crystal & symmetry & case & functional & surface energy σ [J m-2] \\
\hline
Hf6Ga3Sn5Pt2Te2 & I-4m2 & (001) surface & ML-r2SCAN+rVV10 & 0.32 \\
Hf2InS3 & P-3m1 & (10-13) surface & ML-r2SCAN+rVV10 & 0.60 \\
NdNiAg & P63/mmc & (10-14) surface & ML-DFT (r2SCAN) & 0.99 \\
CeFe3CoGe & P3m1 & (11-21) surface & ML-r2SCAN+rVV10 & 1.95 \\
AgAlSn2As4 & I-42m & (101) surface & ML-DFT (r2SCAN) & 0.64 \\
Sm7MnTa8O8V16 & P1 & (201) surface & ML-DFT (r2SCAN) & 1.87 \\
Sr3Sm2GeB8O20 & P21/c & (010) surface & ML-DFT (r2SCAN) & 1.01 \\
Hf2RhPt & Cmcm & (011) surface & ML-DFT (r2SCAN) & 1.95 \\
Ca6Mg2Cd & P42/mnm & (201) surface & ML-DFT (r2SCAN) & 0.60 \\
RbCdZn2(BO3)2F & P-31c & (0001) surface & ML-DFT (r2SCAN) & 0.25 \\
Zr2NbC3 & C2/m & (201) surface & ML-DFT (r2SCAN) & 2.83 \\
Mg7Rh & R-3m & (0001) surface & ML-DFT (r2SCAN) & 0.71 \\
Mg3RhAl & Cmcm & (010) surface & ML-DFT (r2SCAN) & 0.94 \\
Ni7SbP2 & I4/mmm & (301) surface & ML-DFT (r2SCAN) & 1.34 \\
Cs2AgYCl6 & Fm-3m & (111) surface & ML-r2SCAN+rVV10 & 0.32 \\
Rb6SeO5 & P321 & (30-34) surface & ML-r2SCAN+rVV10 & 0.34 \\
Fe4Pt3Pd & R-3m & (11-20) surface & ML-DFT (r2SCAN) & 1.89 \\
LiHf4Zn5Fe2 & Cmmm & (061) surface & ML-DFT (r2SCAN) & 1.67 \\
Ni5HfO4(BO3)2 & Pnma & (001) surface & ML-r2SCAN+U & 1.25 \\
CdSnGeFeP & I4/mmm & (310) surface & ML-r2SCAN+rVV10 & 0.84 \\
Mn2SiC & R-3m & (01-12) surface & ML-DFT (r2SCAN) & 1.57 \\
Al6FeRh & P4/mmm & (110) surface & ML-DFT (r2SCAN) & 1.36 \\
Zr4LiO2 & Cmcm & (100) surface & ML-DFT (r2SCAN) & 1.61 \\
AlBr3 & C2/m & (111) surface & ML-DFT (r2SCAN) & 0.06 \\